Q: What does ML-r2SCAN+rVV10 shifted to the HSE06 gap give for C₁₀H₁₄Au₂MnN₂O₂ (space group P1̄)?
A: The birefringence at long wavelengths is 0.179.

Q: What does ML-DFT-r2SCAN give for a (010) slab of Sr₂SnS₄ (space group Cmmm)?
A: The tensile surface stress averaged over directions is 0.56 N/m.

Q: What does ML-DFT-r2SCAN give for Mg₂Ni₂Zr (space group C2/c)?
A: The transverse sound speed is 2.62 km/s.

Task: estimate the ML-DFT-r2SCAN result for a (101̄10) slab of ZnCN₂ (space group R3̄m).
Answer: predicted gap at face 2.45 eV